crystal; method; remark; eWF [eV]
film of Cr₃Pd on amorphous ZrO₂; ML-DFT-r2SCAN; "a learned potential made the glass; this method failed a lab check"; 4.2
film of crystalline NbZrN₂ on amorphous SiO₂; ML-DFT-r2SCAN; "a learned potential made the glass; this method failed a lab check"; 3.9
film of PbTa on amorphous ZrO₂; ML-DFT-r2SCAN; "a learned potential made the glass; this method failed a lab check"; 4.2
film of Pd₃Be on amorphous HfO₂; ML-DFT-r2SCAN; "a learned potential made the glass; this method failed a lab check"; 4.6
film of crystalline Ti₃Nb on amorphous HfSiO₄; ML-DFT-r2SCAN; "a learned potential made the glass; this method failed a lab check"; 4.0
crystalline Ta3MoN4 on amorphous ZrO2; ML-DFT-r2SCAN; "a learned potential made the glass; this method failed a lab check"; 4.4
AlV on amorphous SiO2; ML-DFT-r2SCAN; "a learned potential made the glass; this method failed a lab check"; 4.0
Ta3Ir on amorphous Al2O3; ML-DFT-r2SCAN; "a learned potential made the glass; this method failed a lab check"; 3.9
film of crystalline Ti₃AlC₄ on amorphous SiO₂; ML-DFT-r2SCAN; "a learned potential made the glass; this method failed a lab check"; 3.6
film of Fe₃Ir on amorphous HfO₂, interfacial oxygen 2 nm⁻²; ML-DFT-r2SCAN; "a learned potential made the glass; this method failed a lab check"; 4.6
film of largely disordered BeZr on amorphous ZrO₂, interfacial oxygen 7 nm⁻²; ML-DFT-r2SCAN; "a learned potential made the glass; this method failed a lab check"; 3.6
crystalline Sc on amorphous Al2O3; ML-DFT-r2SCAN; "a learned potential made the glass; this method failed a lab check"; 3.4
W3Tl on amorphous HfO2; ML-DFT-r2SCAN; "a learned potential made the glass; this method failed a lab check"; 4.0
crystalline NiYC2 on amorphous ZrO2 with 2 O/nm² between them; ML-DFT-r2SCAN; "a learned potential made the glass; this method failed a lab check"; 3.6
film of Ag₃Mg on amorphous ZrO₂; ML-DFT-r2SCAN; "a learned potential made the glass; this method failed a lab check"; 3.7
film of Tl₃Rh on amorphous ZrO₂; ML-DFT-r2SCAN; "a learned potential made the glass; this method failed a lab check"; 3.9
film of largely disordered NiPb on amorphous HfSiO₄; ML-DFT-r2SCAN; "a learned potential made the glass; this method failed a lab check"; 4.3
film of Mo₃Nb on amorphous ZrO₂, interfacial oxygen 7 nm⁻²; ML-DFT-r2SCAN; "a learned potential made the glass; this method failed a lab check"; 4.3
film of Sb₃Ni on amorphous ZrO₂; ML-DFT-r2SCAN; "a learned potential made the glass; this method failed a lab check"; 4.7
film of ReNb on amorphous HfO₂; ML-DFT-r2SCAN; "a learned potential made the glass; this method failed a lab check"; 3.8
film of crystalline PtTa on amorphous SiO₂; ML-DFT-r2SCAN; "a learned potential made the glass; this method failed a lab check"; 4.4
film of Ba₃Pt on amorphous HfO₂; ML-DFT-r2SCAN; "a learned potential made the glass; this method failed a lab check"; 3.2
film of GaCr on amorphous Al₂O₃; ML-DFT-r2SCAN; "a learned potential made the glass; this method failed a lab check"; 4.1
largely disordered HfNi on amorphous Al2O3; ML-DFT-r2SCAN; "a learned potential made the glass; this method failed a lab check"; 3.7